Machine-learning estimates for known or invented materials (not first-principles results).

With ML-r²SCAN shifted to the HSE06 gap + spin-orbit coupling, we obtain for Tl₃TeCl₇ in Cm, No. 8 an onset of direct absorption at 10 per μm of 3.09 eV.
Calculations on ZrSb₂I₆ in C2, No. 5 with ML-r²SCAN shifted to the HSE06 gap + spin-orbit coupling yield an onset of direct absorption at 10 per μm of 1.89 eV.
With ML-r²SCAN shifted to the HSE06 gap, we obtain for metascolecite (CaAl₂Si₃O₁₀·2H₂O) an onset of direct absorption at 10 per μm of 8.51 eV.
With ML-r²SCAN shifted to the HSE06 gap, we obtain for TbHP4O12 in P21/c an onset of direct absorption at 10 per μm of 9.05 eV.
Calculations on CsNa₅Br₆ in C2/m, No. 12 with ML-r²SCAN+rVV10 shifted to the HSE06 gap yield an onset of direct absorption at 10 per μm of 6.31 eV.
With ML-r²SCAN shifted to the HSE06 gap, we obtain for AuYOSe in P4/nmm, No. 129 an onset of direct absorption at 10 per μm of 2.50 eV.
Calculations on Pt₂Sr₅O₉ in P321, No. 150 with ML-r²SCAN shifted to the HSE06 gap yield an onset of direct absorption at 10 per μm of 4.43 eV.
With ML-r²SCAN+U shifted to the HSE06 gap, we obtain for Ga₂NiGeO₆ in I4/mmm, No. 139 an onset of direct absorption at 10 per μm of 5.34 eV.